Crystal  Space group  System  Method  Remark  Result
glassy indium aluminum zinc oxide (In0.57Al0.31Zn0.12O1.44)  -  -  ML-r2SCAN+rVV10  a learned potential made the glass  dens. 5.7 g/cc
non-crystalline Nb20.8La9.4Ti1.3O68.6  -  -  ML-r2SCAN  a learned potential made the glass  static dielectric constant 23
non-crystalline WSeS (atomic ratio W:Se:S = 8:89:3)  -  -  ML-r2SCAN  a learned potential made the glass  static dielectric constant 9
Bi in Ag at 550 K  -  -  ML-r2SCAN  -  free energy of solute segregation to grain boundaries -0.3 eV
AgInY4Te8  P63/mmc, #194  -  ML-r2SCAN+rVV10  without LO-TO splitting  highest optical phonon frequency at Γ 200 cm-1
Sc5C2Br9  P-1, #2  -  ML-r2SCAN  -  modulus of rigidity 13 GPa
Zn8Hg3IrGe4Te8Se8  C2  -  ML-r2SCAN+rVV10  -  modulus of rigidity 20 GPa
La3SbS6  Cmc21  Sn on Sb's site, in the growth that favours it most  ML-r2SCAN+rVV10 with HSE06 band edges  further charges may be stable  ΔH_f (E_F = E_VBM + E_g/2) 0.3 eV
half-Heusler TiPdGe  -  -  ML-HSE06  -  high-frequency dielectric constant 18
non-crystalline GaGeTeSe (atomic ratio Ga:Ge:Te:Se = 12:17:63:8)  -  -  ML-r2SCAN+D3  a learned potential made the glass  estimated energy gap excluding band tails 1.0 eV
Pd(110)/1L SnS contact  -  -  ML-r2SCAN+rVV10  -  unrelaxed W_sep 3.0 J m-2
BiSbTe3  R3m, #160  point defect Pb(Bi)  ML-r2SCAN+rVV10 with HSE06 band edges  further charges may be stable  (0/-) level relative to the valence band maximum 0.0 eV
La5Cr4C6N2  I4/mmm, #139  -  ML-r2SCAN  -  modulus of rigidity 68 GPa
crystalline OsW gate electrode on amorphous HfSiO4  -  -  ML-r2SCAN  a learned potential made the glass; this method failed a lab check  effective gate work function φ_m,eff 4.7 eV
SnGaAsO4  P21, #4  -  ML-r2SCAN  -  bulk elastic modulus 36 GPa
RuAl(100)/HfS2(0001) interface  -  -  ML-r2SCAN+rVV10  this method failed a lab check  W_sep 2.3 J m-2
Se21H13CdNO4  P-1, #2  -  ML-r2SCAN+rVV10  -  m_e* 2.2 m0
Na2OsF7  C2/m  -  ML-r2SCAN  -  E_f -2.4 eV per atom
CoRh2S4  C2/m, #12  S vacancy (V(S)) diffusion, path: the easiest  ML-r2SCAN+rVV10 on a learned potential's paths  -  E_mig 1.5 eV
Ba4Sb2O(101)/Hf2N2S(0001) interface  -  -  ML-r2SCAN+rVV10  this method failed a lab check  W_sep 0.8 J m-2
NaYZnBr6  P-31c  -  ML-r2SCAN+rVV10  -  estimated bandgap 4.0 eV
SeTe  P42/m  interstitial Se, in the growth that favours it most  ML-r2SCAN with HSE06 band edges  further charges may be stable  ΔH_f (E_F = E_VBM + E_g/2) 1.0 eV
RaSrTi2O6  Amm2  -  ML-r2SCAN  -  total (electronic + ionic) dielectric constant 35
Pu3P7O25  C2  -  ML-r2SCAN+rVV10  -  valence-band hole effective mass 19 m0
BL NbNi2Se3  -  -  ML-r2SCAN+rVV10  this method failed a lab check  work of separation W_sep 0.35 J m-2
KAg2VO4(110) slab  I4/mcm, #140  from the bulk band edges  ML-HSE06  -  IP 5.2 eV
BaZrAlV2As2  Cmcm  (131) surface  ML-r2SCAN  -  WF 3.4 eV
CuSbS2(001)/Nb2O5(001) interface  -  -  ML-r2SCAN+rVV10  this method failed a lab check  W_sep 0.5 J m-2
C6H8BrN  Pnma  -  ML-r2SCAN  -  bulk elastic modulus 11 GPa
Sr2ZnTeO6  C2/m  (10-2) surface  ML-r2SCAN  -  γ_surf 1.1 J m-2
largely disordered Zr3Mg on amorphous ZrO2  -  -  ML-r2SCAN  a learned potential made the glass; this method failed a lab check  effective gate work function φ_m,eff 3.6 eV
RbNdCu2F8  I422, #97  -  ML-r2SCAN+U  4f levels left out  estimated bandgap 3.5 eV